* Sr3Zr2O5Po2 (space group Cmc21, no. 36): ML-r2SCAN meta-GGA shear modulus 33.8 GPa
* HfTiCSb (space group P-3m1, no. 164): ML-r2SCAN meta-GGA shear modulus 54 GPa
* HgYNb2O7 (space group Imma): ML-r2SCAN meta-GGA shear modulus 79 GPa
* CdGe6Te7 (space group P41212): ML-r²SCAN+rVV10 shear modulus 23.3 GPa
* MoIr2Pt6 (space group P-31m, no. 162): ML-r2SCAN meta-GGA shear modulus 111 GPa
* perovskite TbRhO3: ML-r2SCAN meta-GGA shear modulus 76 GPa
* CsSc2ThS2 (space group P-3m1): ML-r2SCAN meta-GGA shear modulus 24.2 GPa
* Sr4Ce3Y3Ga4Re2 (space group Pmmm, no. 47): ML-r2SCAN meta-GGA shear modulus 24.3 GPa